Estimated by a model fitted to DFT

Re(10-10) on a Sc<sub>2</sub>Te<sub>3</sub>(001) substrate by estimated r²SCAN+rVV10 (remark: this method failed a lab check: work of separation) -> interfacial work of separation 1.49 J/m^2
K(110) on MgB-ended MgB2(10−14) (aluminium diboride structure) by estimated r²SCAN+rVV10 (remark: this method has passed no lab check, and failed one on pairs that react) -> interfacial work of separation 0.88 J/m^2
MoB(001) on a SiO<sub>2</sub>(110) [I-42d] substrate by estimated r²SCAN+rVV10 (remark: this method failed a lab check: work of separation) -> interfacial work of separation 1.68 J/m^2
I4/m Nb4N5(100) on F-43m InP(111)B by estimated r²SCAN+rVV10 (remark: this method failed a lab check: work of separation) -> interfacial work of separation 1.92 J/m^2